Lu3Zn5CuSeO9 [Pnma]
functional: ML-HSE06
predicted bandgap energy: 2.13 eV

TcGaSi [No. 139], (001)-oriented surface
functional: ML-r2SCAN
surface energy: 1.38 J/m^2

Gd8Zr14Ti14In7O31 [Pm]
functional: ML-r2SCAN
predicted bandgap energy: 0.00 eV

Al2CS [No. 166], (01-18)-oriented surface, from the bulk band edges
functional: ML-HSE06
ionization potential (IP): 6.00 eV

ML α-In2Se3 (octahedral In down) in contact with NiSi2 (110)
functional: ML-r2SCAN+rVV10 with HSE06 band edges
remark: this method failed a lab check
barrier height Φ_Bn: -0.37 eV

CaTm2O4 [P2/m], (111) surface
functional: ML-r2SCAN
r2SCAN E_ad(CO): -0.66 eV

Mg3Sb2 [No. 157], (11-20)-oriented surface
functional: ML-r2SCAN
surface energy: 0.52 J/m^2

Ga0.875Al0.125Sb–MgTe0.75Se0.25 heterointerface, strained to Zn0.375Cd0.625Te (001)
functional: ML-HSE06+SOC
remark: this method failed a lab check
valence band step from MgSe0.25Te0.75 to Al0.125Ga0.875Sb: 1.61 eV

MnNi4Zn [No. 12]
functional: ML-r2SCAN
bulk modulus: 178 GPa

Ca6AlP5 [No. 193], P(i) center
functional: ML-HSE06
remark: further charges may be stable
(0/-1) charge transition level above the VBM: 0.82 eV

Sr5Al5Bi [No. 164]
functional: ML-r2SCAN
formation energy: -0.47 eV/atom

CrO3 [No. 63], (110)-oriented surface
functional: ML-r2SCAN
surface energy: 0.06 J/m^2

V (110)/BiOCl (001) (matlockite type) interface
functional: ML-r2SCAN+rVV10
remark: this method failed a lab check
interface separation energy: 1.19 J/m^2

crystalline Ru on amorphous HfSiO4 with 2 O/nm² between them
functional: ML-r2SCAN
remark: a learned potential made the glass; this method failed a lab check
EWF: 5.04 eV

La3RhAu [No. 11]
functional: ML-r2SCAN
plasma frequency: 2.29 eV

MgS2 [No. 205]
functional: ML-HSEsol
remark: without LO-TO splitting
maximum zone-center phonon frequency (no LO-TO splitting): 486 cm-1

Si25Ge20Te55 glass
functional: ML-r2SCAN
remark: a learned potential made the glass
static relative permittivity: 15.7

Ag2CuGeO4 [No. 12]
functional: ML-r2SCAN+U
predicted bandgap energy: 0.96 eV

BaGa4Se7 [No. 31], Se vacancy diffusion, ion charge: -2, path: the easiest
functional: ML-HSE06 on a learned potential's paths
migration energy: 0.92 eV

CsMgVO4 [No. 62], (101)-oriented surface, from the bulk band edges
functional: ML-r2SCAN
ionization potential (IP): 6.14 eV

Mg2ZnCrN4 [I-42m]
functional: ML-r2SCAN
static dielectric constant κ: 13.2

amorphous In25Se75
functional: ML-r2SCAN+rVV10
remark: a learned potential made the glass
elastic modulus: 23.8 GPa

vacancy-ordered double perovskite Cs2ZrCl6 (110) covered by bcc Ta (100)
functional: ML-r2SCAN+rVV10 with HSE06 band edges
remark: this method failed a lab check
barrier height Φ_Bn: 0.47 eV

InSi36C36 [No. 164], (0001)-oriented surface
functional: ML-r2SCAN
surface energy: 2.05 J/m^2